Properties predicted by machine learning for known or invented materials.

the RhGa–Si(111) interface was studied in ML-r2SCAN with HSE06 band edges (remark: this method failed a lab check), where its Schottky barrier to the conduction band equals 0.66 eV.
Within ML-r2SCAN with HSE06 band edges, the Pd5In3–Si(001) interface, with segregated Ag (remark: this method failed a lab check) is found to have a Schottky barrier to the conduction band of 0.62 eV.
Within ML-r2SCAN with HSE06 band edges, the ScNi2Ga–GaN(10-10) interface (remark: this method failed a lab check) is found to have a Schottky barrier to the conduction band of 0.81 eV.
Within ML-r2SCAN with HSE06 band edges, Ti2Pd3 on H-terminated diamond(001) (remark: this method failed a lab check) is found to have a Schottky barrier to the conduction band of 4.73 eV.
Within ML-r2SCAN with HSE06 band edges, the BePd–H-terminated diamond(110) interface (remark: this method failed a lab check) is found to have a Schottky barrier to the conduction band of 4.91 eV.
Within ML-r2SCAN with HSE06 band edges, the Hf2Ni–AlN(000-1) interface (remark: this method failed a lab check) is found to have a Schottky barrier to the conduction band of 1.52 eV.
Within ML-r2SCAN with HSE06 band edges, the YIr2–BeTe(001) interface (remark: this method failed a lab check) is found to have a Schottky barrier to the conduction band of 1.56 eV.
the LaH2–β-Ga2O3(001) interface was studied in ML-r2SCAN with HSE06 band edges (remark: this method failed a lab check), where its Schottky barrier to the conduction band equals -0.12 eV.
Within ML-r2SCAN with HSE06 band edges, the YB2–CdS(000-1) interface (remark: this method failed a lab check) is found to have a Schottky barrier to the conduction band of 0.13 eV.
Within ML-r2SCAN with HSE06 band edges, the CuSe2–H-terminated diamond(001) interface (remark: this method failed a lab check) is found to have a Schottky barrier to the conduction band of 4.91 eV.
the YIr2–In2AsP(001) interface was studied in ML-r2SCAN with HSE06 band edges (remark: this method failed a lab check), where its Schottky barrier to the conduction band equals -0.23 eV.
Within ML-r2SCAN with HSE06 band edges, the Pt2Sn3–Ge(110) interface (remark: this method failed a lab check) is found to have a Schottky barrier to the conduction band of 0.68 eV.
the RhSn–6H-SiC(000-1) interface was studied in ML-r2SCAN with HSE06 band edges (remark: this method failed a lab check), where its Schottky barrier to the conduction band equals 1.13 eV.
GdB6 on AlN(0001) was studied in ML-r2SCAN with HSE06 band edges (remark: this method failed a lab check; 4f levels left out), where its Schottky barrier to the conduction band equals 1.78 eV.
the PdPb2–InAs(110) interface was studied in ML-r2SCAN with HSE06 band edges (remark: this method failed a lab check), where its Schottky barrier to the conduction band equals -0.32 eV.
the HfW2–Si(111) interface was studied in ML-r2SCAN with HSE06 band edges (remark: this method failed a lab check), where its Schottky barrier to the conduction band equals 0.34 eV.
BePd on Cd2SeTe(001) was studied in ML-r2SCAN with HSE06 band edges (remark: this method failed a lab check), where its Schottky barrier to the conduction band equals 0.03 eV.
the VRh–6H-SiC(0001) interface was studied in ML-r2SCAN with HSE06 band edges (remark: this method failed a lab check), where its Schottky barrier to the conduction band equals 1.10 eV.
the Mg3La–InGaP2(110) interface was studied in ML-r2SCAN with HSE06 band edges (remark: this method failed a lab check), where its Schottky barrier to the conduction band equals 0.69 eV.
the BePd–Si(110) interface, with segregated Sc was studied in ML-r2SCAN with HSE06 band edges (remark: this method failed a lab check), where its Schottky barrier to the conduction band equals 0.44 eV.
the HfNi2Ga–AlN(10-10) interface was studied in ML-r2SCAN with HSE06 band edges (remark: this method failed a lab check), where its Schottky barrier to the conduction band equals 2.64 eV.
the NiSb2–AlAs(001) interface was studied in ML-r2SCAN with HSE06 band edges (remark: this method failed a lab check), where its Schottky barrier to the conduction band equals 1.03 eV.
the IrGa–diamond(001) interface was studied in ML-r2SCAN with HSE06 band edges (remark: this method failed a lab check), where its Schottky barrier to the conduction band equals 4.68 eV.
Within ML-r2SCAN with HSE06 band edges, the Nb3Ge–GaN(10-10) interface (remark: this method failed a lab check) is found to have a Schottky barrier to the conduction band of 0.90 eV.
Within ML-r2SCAN with HSE06 band edges, the VPd3–InP(001) interface (remark: this method failed a lab check) is found to have a Schottky barrier to the conduction band of 0.41 eV.
the LaCu2–Ga2AsSb(001) interface was studied in ML-r2SCAN with HSE06 band edges (remark: this method failed a lab check), where its Schottky barrier to the conduction band equals -0.17 eV.
Within ML-r2SCAN with HSE06 band edges, the ScCo2–AlN(0001) interface (remark: this method failed a lab check) is found to have a Schottky barrier to the conduction band of 3.04 eV.
the ErBi–diamond(001) interface was studied in ML-r2SCAN with HSE06 band edges (remark: this method failed a lab check; 4f levels left out), where its Schottky barrier to the conduction band equals 4.37 eV.
Within ML-r2SCAN with HSE06 band edges, ScIn3 on α-Ga2O3(0001) (remark: this method failed a lab check) is found to have a Schottky barrier to the conduction band of 0.21 eV.
Pt2Ge on F-terminated diamond(111) was studied in ML-r2SCAN with HSE06 band edges (remark: this method failed a lab check), where its Schottky barrier to the conduction band equals 1.24 eV.
the YH2–Ge(110) interface was studied in ML-r2SCAN with HSE06 band edges (remark: this method failed a lab check), where its Schottky barrier to the conduction band equals 0.51 eV.
Within ML-r2SCAN with HSE06 band edges, V3Pt on CdS(10-10) (remark: this method failed a lab check) is found to have a Schottky barrier to the conduction band of 0.16 eV.